| formula | symmetry | system | functional | remark | result |
|---|---|---|---|---|---|
| a-Si0.56Mg0.44O1.56 | - | - | ML-r²SCAN | a learned potential made the glass | E_form -2.92 eV/atom |
| Ru2NiSi | P4/mmm | (001) surface | ML-GGA-PBEsol | - | E_surf 2.66 J/m2 |
| CuDySi2S6 | P-1 | (011) surface | an ML model of the study of adsorption in HSE06+D4 (starting from r2SCAN+rVV10's structures) | - | CO adsorption energy (HSE06+D4) -0.63 eV |
| AlCaInZr | No. 139 | - | ML-HSE | - | predicted VBM–CBM gap 0.00 eV |